formula; space group; case; method; result
La2Au3Ni4Si2; Cmmm; -; ML-DFT (r2SCAN); cohesive energy per atom with spin-orbit coupling (SOC) 4.75 eV/atom
orthorhombic Ti₅Ga₂PB₂; Imma; -; ML-DFT (r2SCAN); interband imaginary permittivity ε″ at 5 eV 11.0
orthorhombic V₄AuGa; Cmmm; -; ML-DFT (r2SCAN); interband imaginary permittivity ε″ at 2 eV 26.1
rhombohedral In₂(CN₂)₃; R3̄c; -; ML-DFT (r2SCAN); isochoric specific heat capacity (298 K) 0.519 J/(g K)
tetragonal La₆Sc₄Ga₃Al₂BO₂₄; I4̄; -; ML-HSEsol; predicted E_g^dir 5.44 eV
orthorhombic IrP₂; Pbca; -; ML-r²SCAN shifted to the HSE06 gap; optical constant n at 589 nm 4.56
trigonal SrPa₂S₆; P3̄1m; at a temperature of 300 K; ML-r²SCAN+rVV10; lattice thermal conductivity at a grain size of 100 nm 1.98 W/(m·K)
rhombohedral ordered Sn₀.₇₅Ge₀.₂₅S; R3m; (112̄0) face; ML-r²SCAN+rVV10; predicted energy gap at the surface 0.76 eV